RuPO4 (Cmcm)
functional: ML-DFT-HSE06
predicted band gap E_g: 2.17 eV

Al-terminated LiAlO2(101)–Be(0001) interface
functional: ML-r2SCAN+rVV10
remark: this method failed a lab check
interfacial cleavage energy: 1.48 J m⁻²